Machine-learning estimates for known or invented materials (not simulated directly):

* AlCr2VO6 (C2/m), at 300 K: ML-r2SCAN+U lattice thermal conductivity κ_pure of isotopically pure material 31 W/mK
* CsSbSe₃ (P2₁, no. 4), at 300 K: ML-r2SCAN+rVV10 lattice thermal conductivity κ_pure of isotopically pure material 0.4 W/mK
* AlBa₄SbO₈ (Cmmm, no. 65): ML-DFT (r2SCAN) r2SCAN-BTE orientationally averaged lattice thermal conductivity at 300 K in the isotopically pure limit 5 W/mK
* VLa₂O₂Se₂ (P1, no. 1), at 300 K: ML-DFT (r2SCAN) lattice thermal conductivity κ_pure of isotopically pure material 4 W/mK
* ZnAg₂SiSe₃S (P-1, no. 2), temperature: 300: ML-DFT (r2SCAN) r2SCAN-BTE orientationally averaged lattice thermal conductivity at 300 K in the isotopically pure limit 0.5 W/mK
* Be₂Si₂As₃P (C2, no. 5), at 300 K: ML-r2SCAN+rVV10 lattice thermal conductivity κ_pure of isotopically pure material 96 W/mK
* AgMg2GaS4 (Pmn21), temperature: 300: ML-DFT (r2SCAN) r2SCAN-BTE orientationally averaged lattice thermal conductivity at 300 K in the isotopically pure limit 2.8 W/mK
* orthorhombic LuLaO₃: ML-DFT (r2SCAN) r2SCAN-BTE orientationally averaged lattice thermal conductivity at 300 K in the isotopically pure limit 2.8 W/mK
* IrFe₂HfF₁₂ (P-1, no. 2), at 300 K: ML-r2SCAN+U lattice thermal conductivity κ_pure of isotopically pure material 2.4 W/mK
* Ni2SnO4 (P4322), at 300 K: ML-DFT (r2SCAN) lattice thermal conductivity κ_pure of isotopically pure material 18 W/mK
* C9H8N2S (P43), at 300 K: ML-DFT (r2SCAN) lattice thermal conductivity κ_pure of isotopically pure material 1.5 W/mK
* Mn2ZrF8 (C2/m), at 300 K: ML-DFT (r2SCAN) lattice thermal conductivity κ_pure of isotopically pure material 1.9 W/mK
* Ba2CuPuO6 (I4/m), at 300 K: ML-r2SCAN+U lattice thermal conductivity κ_pure of isotopically pure material 2.2 W/mK
* SrCaMg4Cd4Te10 (P-1), at 300 K: ML-r2SCAN+rVV10 lattice thermal conductivity κ_pure of isotopically pure material 1.0 W/mK
* Mg2NiO3 (C2/m), at 300 K: ML-r2SCAN+U lattice thermal conductivity κ_pure of isotopically pure material 26 W/mK
* TiMgO₃ (R-3, no. 148), at 300 K: ML-DFT (r2SCAN) lattice thermal conductivity κ_pure of isotopically pure material 12 W/mK
* Be₂ZnSe₃ (Imm2, no. 44), temperature: 300: ML-DFT (r2SCAN) r2SCAN-BTE orientationally averaged lattice thermal conductivity at 300 K in the isotopically pure limit 28 W/mK
* AlCd₂AgSe₂S₂ (Cm, no. 8), at 300 K: ML-r2SCAN+rVV10 lattice thermal conductivity κ_pure of isotopically pure material 0.9 W/mK
* NdMoO4Br (P-1), temperature: 300: ML-DFT (r2SCAN) r2SCAN-BTE orientationally averaged lattice thermal conductivity at 300 K in the isotopically pure limit 1.1 W/mK
* ZrLu₂O₅ (R-3, no. 148), temperature: 300: ML-DFT (r2SCAN) r2SCAN-BTE orientationally averaged lattice thermal conductivity at 300 K in the isotopically pure limit 9 W/mK
* GaKP₄O₁₂ (C2/m, no. 12), at 300 K: ML-DFT (r2SCAN) lattice thermal conductivity κ_pure of isotopically pure material 1.2 W/mK
* In₁₂Zn₂Rb₂Sb₇PO₃₃ (P-1, no. 2), temperature: 300: ML-DFT (r2SCAN) r2SCAN-BTE orientationally averaged lattice thermal conductivity at 300 K in the isotopically pure limit 1.7 W/mK
* AlInCdSe₄ (I-4, no. 82): ML-DFT (r2SCAN) r2SCAN-BTE orientationally averaged lattice thermal conductivity at 300 K in the isotopically pure limit 4 W/mK
* Be₃CdSe₄ (P1, no. 1), temperature: 300: ML-DFT (r2SCAN) r2SCAN-BTE orientationally averaged lattice thermal conductivity at 300 K in the isotopically pure limit 11 W/mK
* SbTe₂ (P2₁/c, no. 14), at 300 K: ML-DFT (r2SCAN) lattice thermal conductivity κ_pure of isotopically pure material 0.8 W/mK
* MgNb2O6 (R3), temperature: 300: ML-DFT (r2SCAN) r2SCAN-BTE orientationally averaged lattice thermal conductivity at 300 K in the isotopically pure limit 6 W/mK
* Cu2CdSiSe4 (Pmn21), temperature: 300: ML-r2SCAN+rVV10 r2SCAN-BTE orientationally averaged lattice thermal conductivity at 300 K in the isotopically pure limit 2.8 W/mK
* NiMnAs2O7 (C2), at 300 K: ML-r2SCAN+U lattice thermal conductivity κ_pure of isotopically pure material 1.9 W/mK
* In₂AgNaS₄ (Imma, no. 74), temperature: 300: ML-DFT (r2SCAN) r2SCAN-BTE orientationally averaged lattice thermal conductivity at 300 K in the isotopically pure limit 1.3 W/mK
* CuFeSc2O5 (P63/mmc), temperature: 300: ML-DFT (r2SCAN) r2SCAN-BTE orientationally averaged lattice thermal conductivity at 300 K in the isotopically pure limit 15 W/mK
* Sc₂BeGeS₆ (P2₁/c, no. 14): ML-DFT (r2SCAN) r2SCAN-BTE orientationally averaged lattice thermal conductivity at 300 K in the isotopically pure limit 2.8 W/mK
* SrGeN2 (Pna21): ML-DFT (r2SCAN) r2SCAN-BTE orientationally averaged lattice thermal conductivity at 300 K in the isotopically pure limit 4 W/mK